In place of calculations or measurements, all entries below give a machine-learned model's estimate of what the named method would yield. Some random noise has been added.

ML-HSE06 neutral-pair binding energy for the first-neighbour pair formed by an interstitial Cr atom and a vacancy left by a missing O atom in BeO: 3.0 eV.
For the interfacial segregation energy (energy at the preferred interface site, taking the semiconductor interior as zero) of a substitutional Bi atom at the SiGe(110) face beneath a layer of Li (bcc) (remark: an idealized interface), ML-r2SCAN yields -1.6 eV.
In ML-r2SCAN, the interfacial segregation energy associated with the In_Si substitutional defect at the junction of TaB (relaxed from COD 2310099) and Si(110) (remark: an idealized interface) is -1.4 eV.
Our ML-HSE06 estimate of the pair binding energy (neutral charge states, negative if unbound) for the nearest-neighbour configuration of the Ag_i defect and Ga at a site normally held by Al in θ-Al2O3 is 1.04 eV.
When CuAl2-type Ni2B(101) coated with CuZn(110), with O at 0.56 monolayer coverage at the boundary (remark: this method has passed no lab check, and failed one on pairs that react) is treated with ML-r2SCAN+rVV10, the relaxed work of separation (impurity left on the energetically preferred surface) is about 1.4 J/m².
Property: defect-defect binding energy; system: an interstitial Na atom and interstitial vanadium in adjacent positions in the bixbyite In2O3 lattice (remark: all defects neutral); ML-HSE06 value: about 0.17 eV.
Estimated stepwise interstitial binding energy for a monovacancy with four In substituted in its first shell in silicon with interstitial Ni attached (remark: all defects neutral) (ML-HSE06): about 1.43 eV.
